Machine-learning estimates, not calculations

estimated r2SCAN+rVV10 predicts that the RbErO$_{2}$(10$\bar{1}$4)/titanium trisulfide (001) interface has a work of separation of 0.5 J/m2.
estimated r2SCAN+rVV10 gives the KTbS$_{2}$(10$\bar{1}$4)/magnesium silicon arsenide (001) interface a work of separation of 0.66 J/m2.